Machine-learning estimates, not calculations

ML-predicted r2SCAN+rVV10 run on YbPd (110) (Pm-3m) deposited on CdF2 (111) (Fm-3m) (remark: this method failed a lab check: work of separation) finished: work of separation per unit area = 1.9 J m⁻²
ML-predicted r2SCAN+rVV10 run on Pm-3m LaSn3(110) on P-3m1 Co2AlSi2(11-20) finished: work of separation per unit area = 1.95 J m⁻²
ML-predicted r2SCAN+rVV10 run on LaMg3 (110) (Fm-3m) deposited on Ta6S (10-1) (C2/c) finished: work of separation per unit area = 2.55 J m⁻²
ML-predicted r2SCAN+rVV10 run on ZrTe (11-20) (P-6m2) deposited on Ag2ZnSnS4 (001) (I-42m) (remark: this method failed a lab check: work of separation) finished: work of separation per unit area = 1.34 J m⁻²
ML-predicted r2SCAN+rVV10 run on TiIr3 (110) (Pm-3m) deposited on LaAlO3 (10-14) (R-3c) (remark: this method failed a lab check: work of separation) finished: work of separation per unit area = 2.17 J m⁻²
ML-predicted r2SCAN+rVV10 run on Ni3Si (110) (Pm-3m) deposited on LaZn (100) (Pm-3m) finished: work of separation per unit area = 3.77 J m⁻²
ML-predicted r2SCAN+rVV10 run on FeNi (001) (P4/mmm) deposited on CoSn2 (101) (I4/mcm) finished: work of separation per unit area = 2.78 J m⁻²
ML-predicted r2SCAN+rVV10 run on Mg (0001) (P63/mmc) deposited on NbRu (111) (P4/mmm) finished: work of separation per unit area = 3.12 J m⁻²
ML-predicted r2SCAN+rVV10 run on Y2C (0001) (R-3m) deposited on Lu (0001) (P63/mmc) finished: work of separation per unit area = 2.24 J m⁻²
ML-predicted r2SCAN+rVV10 run on R-3 ZnTiO3(10-14) on Cmcm NaAlF4(010) finished: work of separation per unit area = 0.55 J m⁻²
ML-predicted r2SCAN+rVV10 run on Nb5Si3 (101) (I4/mcm) deposited on Pt2Ge (11-21) (P-62m) finished: work of separation per unit area = 4.05 J m⁻²
ML-predicted r2SCAN+rVV10 run on InAs (110) (F-43m) deposited on ZrO2 (100) (P42/nmc) finished: work of separation per unit area = 0.73 J m⁻²
ML-predicted r2SCAN+rVV10 run on NdNbO4 (010) (C2/c) deposited on InPO4 (011) (Cmcm) finished: work of separation per unit area = 1.17 J m⁻²
ML-predicted r2SCAN+rVV10 run on Ti3AlC2 (0001) (P63/mmc) deposited on ZrB12 (111) (Fm-3m) finished: work of separation per unit area = 8.31 J m⁻²
ML-predicted r2SCAN+rVV10 run on Fm-3m LaSb(100) on Im-3m Fe(100) finished: work of separation per unit area = 1.85 J m⁻²
ML-predicted r2SCAN+rVV10 run on P42/mnm IrO2(110) on F-43m TmNiSb(110) (remark: this method failed a lab check: work of separation) finished: work of separation per unit area = 2.94 J m⁻²
ML-predicted r2SCAN+rVV10 run on Zr3O (0001) (R-3c) deposited on SiO2 (101) (I-42d) (remark: this method failed a lab check: work of separation) finished: work of separation per unit area = 3.1 J m⁻²
ML-predicted r2SCAN+rVV10 run on PtSi (100) (Pnma) deposited on MoGe2 (001) (Pnma) finished: work of separation per unit area = 3.24 J m⁻²
ML-predicted r2SCAN+rVV10 run on LaCuO3 (11-20) (R-3c) deposited on LiBr (110) (Fm-3m) (remark: this method failed a lab check: work of separation) finished: work of separation per unit area = 1.01 J m⁻²
ML-predicted r2SCAN+rVV10 run on R-3m Sb(0001) on I4/mcm Ta2Ni(101) finished: work of separation per unit area = 2.8 J m⁻²
ML-predicted r2SCAN+rVV10 run on ScAl3 (100) (Pm-3m) deposited on TaMoN (001) (P4/nmm) finished: work of separation per unit area = 1.8 J m⁻²
ML-predicted r2SCAN+rVV10 run on Pm-3m Ni3Si(100) on R-3m PtCoO2(0001) finished: work of separation per unit area = 6.07 J m⁻²
ML-predicted r2SCAN+rVV10 run on NbSi2 (0001) (P6222) deposited on GaAs (111)B (F-43m) (remark: this method failed a lab check: work of separation) finished: work of separation per unit area = 1.81 J m⁻²
ML-predicted r2SCAN+rVV10 run on MoO2 (100) (P42/mnm) deposited on Pb2O3 (10-2) (P21/c) (remark: this method failed a lab check: work of separation) finished: work of separation per unit area = 0.37 J m⁻²
ML-predicted r2SCAN+rVV10 run on HfRu (100) (Pm-3m) deposited on BaTiF6 (10-10) (R-3m) (remark: this method failed a lab check: work of separation) finished: work of separation per unit area = 1.29 J m⁻²
ML-predicted r2SCAN+rVV10 run on CdAs2O6 (10-10) (P-31m) deposited on CuInO2 (01-12) (R-3m) finished: work of separation per unit area = 0.94 J m⁻²
ML-predicted r2SCAN+rVV10 run on Ru (10-10) (P63/mmc) deposited on ThGe (100) (Fm-3m) finished: work of separation per unit area = 3.98 J m⁻²
ML-predicted r2SCAN+rVV10 run on Mg2Ge (110) (Fm-3m) deposited on FeSi (110) (P213) finished: work of separation per unit area = 2.48 J m⁻²
ML-predicted r2SCAN+rVV10 run on Ni2In3 (01-11) (P-3m1) deposited on RuO2 (110) (P42/mnm) finished: work of separation per unit area = 1.85 J m⁻²
ML-predicted r2SCAN+rVV10 run on Ca3BiN (100) (Pm-3m) deposited on CaTe (100) (Fm-3m) finished: work of separation per unit area = 0.73 J m⁻²
ML-predicted r2SCAN+rVV10 run on LaZn5 (10-10) (P6/mmm) deposited on Ni2B (110) (I4/mcm) finished: work of separation per unit area = 3.84 J m⁻²
ML-predicted r2SCAN+rVV10 run on RuAs2 (101) (Pnnm) deposited on NaBr (100) (Fm-3m) finished: work of separation per unit area = 0.34 J m⁻²